Predictions of a model fitted to DFT for known or invented materials (not calculations).

Within ML-DFT-HSE06, Ca14Si7NiAg14P2O41 [Pc] is found to have an electronic permittivity of 3.5.

Within ML-DFT-r2SCAN, cubic F7K3Ti [P-43n] is found to have an electronic permittivity of 2.1.

monoclinic BiS3Y [Pm] was studied in ML-r2SCAN and r2SCAN+rVV10, where its electronic permittivity equals 7.7.

tetragonal Ba3O6Y2 [I4/mmm] was studied in ML-r2SCANh, where its electronic permittivity equals 3.7.

Ba2FeTaO6 [P-1] was studied in ML-DFT-HSE06, where its electronic permittivity equals 4.8.

Within ML-r2SCAN+U and HSE06, orthorhombic Ba3CoO9Ru2 [Cmcm] is found to have an electronic permittivity of 5.5.

Ca7Mn7B16TeSe29 [P-62m] was studied in ML-HSE06, on the structure from r2SCAN+D4, where its electronic permittivity in HSE06 equals 6.4.

monoclinic AuCsP2S7 [C2/c] was studied in ML-DFT-r2SCAN, where its electronic permittivity by r2SCAN equals 4.7.